Rough figures, taken from calculations and perturbed at random

Calculations on the Mg–vacancy pair moving on the Ta sublattice in Ta (Im-3m, cubic) (bcc) with approximate r2SCAN meta-GGA yield a 3D migration energy barrier E_m of 1.07 eV.
With approximate HSE06 hybrid DFT, we obtain for Ge on Si's site next to a vacancy of Si in α-quartz SiO2 (P3221) (remark: Ge_Si–v_Si(-2) can rearrange into a lower defect; Ge_Si–v_Si(-2) may not be converged; Ge_Si–v_Si(-4) has rearranged away from the named sites; Ge_Si–v_Si(-4) may not be converged; Ge_Si–v_Si can rearrange into a lower defect) a transition level (2−/4−) above E_v of 5.51 eV.
With approximate HSE06 hybrid DFT, we obtain for N on Se's site next to P on Se's site in 2H-WSe2 (P63/mmc) (remark: N_Se–P_Se(-2) has its parts in two layers) a double acceptor level (−/2−) above E_v of 0.56 eV.
With approximate HSE06 hybrid DFT, we obtain for the vacancy–Zr complex (v_N–Zr_Al) in wurtzite AlN (P63mc, hexagonal) a binding energy of the complex (neutral pair from neutral constituents, positive = bound) of 1.98 eV.
With approximate HSE06 hybrid DFT, we obtain for the Ta–Al complex (Ta_Hf–Al_Hf) in ordered Hf0.5Zr0.5O2 (Pc, monoclinic) (an ordered alloy) an acceptor level (0/−) above E_v of 4.55 eV.
Calculations on the vacancy–O complex (v_Si–O_C) in 3C-CSi with approximate HSE06 hybrid DFT (remark: v_Si can rearrange into a lower defect) yield a binding energy of the complex ((O_C–v_Si)^{-} from O_C^{0} + v_Si^{-}, positive = bound) of 4.11 eV.
Calculations on a N-on-O substitution in hexagonal GeO2 with approximate HSE06 hybrid DFT yield an acceptor level (0/−) above E_v of 3.41 eV.
Calculations on the Ta–Sb complex (Ta_Sn–Sb_Sn) in rutile O2Sn with approximate HSE06 hybrid DFT yield a binding energy of the complex ((Sb_Sn–Ta_Sn)^{2+} from Sb_Sn^{+} + Ta_Sn^{+}, positive = bound) of -0.16 eV.
Calculations on the vacancy–Zn complex (v_As–Zn_Ga) in zinc-blende AsGa with approximate HSE06 hybrid DFT yield a transition level (2+/0) above E_v of 0.56 eV.
With approximate HSE06 hybrid DFT, we obtain for C on S's site in 2H-WS2 (P63/mmc) an acceptor level (0/−) below E_c of 0.76 eV.
Calculations on the vacancy–vacancy complex (v_O–v_Hf) in zircon-type HfO4Si with approximate HSE06 hybrid DFT (remark: the host may rearrange around v_Hf–v_O(+3); v_Hf–v_O(+3) may not be converged; the host may rearrange around v_Hf(+1)) yield a binding energy of the complex ((v_Hf–v_O)^{3+} from v_Hf^{+} + v_O^{2+}, positive = bound) of 1.56 eV.
With approximate HSE06 hybrid DFT, we obtain for the P–P complex (P_Si–P_Si) in sinoite (N2OSi2) a binding energy of the complex ((P_Si–P_Si)^{0} from P_Si^{-} + P_Si^{+}, positive = bound) of 1.83 eV.
Calculations on the vacancy–Al complex (v_Sc–Al_Sc) in cubic O3Sc2 (Ia-3, cubic) with approximate HSE06 hybrid DFT yield a binding energy of the complex ((Al_Sc–v_Sc)^{3-} from Al_Sc^{0} + v_Sc^{3-}, positive = bound) of -0.41 eV.
With approximate HSE06 hybrid DFT, we obtain for Al on Zr's site next to Cl on O's site in monoclinic ZrO2 (P21/c) a binding energy of the complex (Fermi level in the middle of the gap, positive = bound) of 1.87 eV.
With approximate HSE06 hybrid DFT, we obtain for the H–C complex (H_i–C_i) in diamond cubic Si (Fd-3m, cubic) a binding energy of the complex ((C_i–H_i)^{0} from C_i^{0} + H_i^{0}, positive = bound) of 2.34 eV.
Calculations on the vacancy–C complex (v_N–C_N) in c-BN with approximate HSE06 hybrid DFT (remark: C_N–v_N can rearrange into a lower defect) yield a double acceptor level (−/2−) below E_c of 0.39 eV.